Approximate values from a learned model for possibly hypothetical materials:

Crystal, Space group, Functional, Enthalpy of formation [eV/atom]
CoNi₂Zn, "R3, #146", ML-r2SCAN, -0.05
O₅PuSr₂, "C2/c, #15", ML-r2SCAN+U, -3.09